A fitted model's guesses for materials that may not exist (not calculations):

Calculations on RhSc2Zr2 in I4/mmm, tetragonal with ML-r²SCAN yield a universal anisotropy index A^U of 0.37. Calculations on Y16AlSi31 in Fmm2 with ML-r²SCAN yield an elastic stiffness C33 of 152 GPa. Calculations on KNaZr2Sb2Se6S2 in P-1 with ML-r²SCAN yield a vibrational free energy at 50 K of 25.5 meV atom⁻¹. With ML-r²SCAN, we obtain for Ta5OsS8 in C2/m, monoclinic a visible light transmission (VLT) through a 10 nm film of 35.2 %. With ML-r²SCAN, we obtain for Au2FeTi in P4/mmm, tetragonal an average sound speed v_avg of 2.25 km s⁻¹. Calculations on Pt(001) deposited on Mo2N(100) with ML-r2SCAN+rVV10 (remark: this method failed a lab check) yield an interfacial work of adhesion (bounded above by 2γ of the metal) of 4.36 J/m². Calculations on KRb3S2 in P-4m2, tetragonal with ML-r2SCAN+rVV10 yield an effective hole mass parallel to the ab plane of 4.1 m0. With ML-r2SCAN+rVV10, we obtain for CaMgNi2 in R3m an interband contribution to ε_2 at 1.5 eV of 14.0. Calculations on LaB2O4Cl in P-1, triclinic with ML-r2SCAN shifted to the HSE06 gap yield an ideal solar conversion efficiency of a 0.5 micron thick PV cell without phonon-assisted absorption of 0.0 %. With ML-r2SCAN+rVV10, we obtain for Ba6AuZr2 in C2/m an abs. cross section per particle volume (small sphere in water, 400–700 nm) of 30.4 μm²/μm³. Calculations on NiSc2Ba2Te2O12 in R-3, rhombohedral with ML-r2SCAN+U yield a highest lattice vibrational frequency of 750 cm^-1. With ML-r2SCAN with spin–orbit coupling, we obtain for C3H8BrAsO4 in P2_1/c, monoclinic a k-linear conduction-band spin-splitting coefficient of 0.0000 eV Å. With ML-r2SCAN+rVV10, we obtain for Si2LaInS4 in P2/m, monoclinic an elastic stiffness C66 of 18.6 GPa. Calculations on Cu4Ti4TaSi4 in I4/m, tetragonal with ML-r²SCAN yield a universal anisotropy index A^U of 0.42. Calculations on Na4TaNbCl4O9 in P-1 with ML-r²SCAN yield a predicted direct-gap volume deformation potential a_V of -0.30 eV. Calculations on WVTe4 in Pbcn, orthorhombic with ML-r2SCAN+U+rVV10 yield a largest atomic magnetic moment of 1.69 μ_B.